Crystal & Symmetry & Case & Theory & Result \\
\hline
Hf5Ge3/BeTe(110) contact & - & - & ML-r2SCAN & interface energy 0.77 J/m^2 \\
tetragonal Au3AgY2 & P4mm, No. 99 & neutral Ag vacancy, Ag-rich growth conditions & ML-r2SCAN & defect formation energy 0.82 eV \\